Estimates, from a fitted model

Columns: ML-estimated bulk modulus [GPa]; ML-estimated modulus of rigidity [GPa]; ML-estimated volume per atom V₀ [Å³]; ML-estimated Debye temperature [K]; ML-estimated Young's modulus [gigapascals]
PbPF: 54 23.5 19.78 210 60
YbIr5: 247 113 16.50 280 290
PbSn2(CN)6 (P-3): 15.7 11.0 18.47 190 26
TmGa0.05In0.95: 61 23.5 25.6 190 63
Cs2Rb3CoBr7: 13.8 6.4 37.9 130 16
Rh3O8 (R-3): 135 71 10.77 460 180
PtGa2O4 (Fd-3m): 215 75 10.90 430 200
P13C2: 20.2 14.6 20.2 290 36
Nb2CuFeO7: 131 51 11.83 430 140
MnCu2O4: 132 51 10.21 430 130
SrMgC2O6: 83 40.4 11.31 490 100
LaAuSe2: 55 23.7 25.4 190 61
Zn6Cl3O2: 37.5 16.2 19.12 230 43
Rb0.06Cs0.94Cl: 18.0 9.2 36.0 170 23
NiY2F8: 88 45.9 12.50 440 120
TaNbV: 193 48.9 16.82 270 140